Rough figures, taken from calculations and perturbed at random.

If approximate DFT-r2SCAN is used for Al substituting for Ga or In at the In₀.₂₅Ga₀.₇₅N/GaN(0001) interface (0.71×10¹⁴ atoms/cm²), the resulting segregation energy E_seg from the In₀.₂₅Ga₀.₇₅N interior is 0.0 eV.
The approximate r²SCAN+rVV10 with HSE06 band edges value of the VBM of WSeS relative to MoSTe for the MoSTe/WSeS vdW heterojunction (remark: this method failed a lab check: barrier for holes) is -1.2 eV.
With the approximate r²SCAN (VASP, unrelaxed, k points: 8) functional, the shift in the Schottky barrier for electrons for Ga-doped a-Ti₀.₅₀(Si,Ge)0.50/Si₀.₅Ge₀.₅ contact sample 14 (dopant on Si site 1, plane 4, coordination: 2 Ge + 2 Si) works out to 0.56 eV.
Using approximate DFT-r2SCAN, we find that the metastable triple donor level (3+/2+) above E_v for a Si-on-C antisite next to Ti on the Si site (SiC–TiSi) in 4H-silicon carbide is about -0.11 eV.
The Q_d that approximate DFT-r2SCAN assigns to vacancy-mediated vanadium diffusion on the Ni sublattice in nickel (Ni) is about 2.92 eV.
